Output of a DFT surrogate for real and hypothetical materials.

crystalline Si3Nb on amorphous ZrO2; ML-DFT (r2SCAN) (remark: a learned potential made the glass; this method failed a lab check); effective work function: 3.86 eV
In3AlP4 (I-42m), Tc on P's site; ML-r2SCAN+rVV10 with HSE06 band edges (remark: further charges may be stable); donor level (+1/0) above E_v: 0.61 eV